Machine-learning estimates, not calculations

formula & functional & remark & work of separation [J/m²] \\
\hline
RbF (100) [Fm-3m]/La3TaO7 (001) [Cmcm] & surrogate r2SCAN+rVV10 & - & 0.6 \\
CuSe2 (010) [Pnnm]/MoO2 (100) [P21/c] & surrogate r2SCAN+rVV10 & - & 1.1 \\
Ba2MgWO6 (100) [Fm-3m]/ZnCr2O4 (100) [Fd-3m] & surrogate r2SCAN+rVV10 & - & 2.1 \\
Ti3O (0001) [P-31c]/Ca (111) [Fm-3m] & surrogate r2SCAN+rVV10 & - & 2.2 \\
Co2MnSi (110) [Fm-3m]/HfSi (001) [Pnma] & surrogate r2SCAN+rVV10 & - & 3.1 \\
Pnnm Pd2B(010) on P42/m PdS(001) & surrogate r2SCAN+rVV10 & this method failed a lab check: work of separation & 2.2 \\
SrTiO3 (100) [Pm-3m]/ZnGa2Se4 (001) [I-4] & surrogate r2SCAN+rVV10 & - & 1.2 \\
TaGe2 (10-11) [P6222]/Os (0001) [P63/mmc] & surrogate r2SCAN+rVV10 & - & 3.9 \\
P-3m1 AgScSe2(0001) on F-43m BAs(111)A & surrogate r2SCAN+rVV10 & - & 0.9 \\
Rh (111) [Fm-3m]/TaAs2 (20-1) [C2/m] & surrogate r2SCAN+rVV10 & - & 3.5 \\
In (001) [I4/mmm]/HfZrO4 (110) [P-1] [baddeleyite (110)] & surrogate r2SCAN+rVV10 & this method failed a lab check: work of separation & 0.8 \\
Ag2F (01-11) [P-3m1]/InP (110) [F-43m] & surrogate r2SCAN+rVV10 & this method failed a lab check: work of separation & 1.1 \\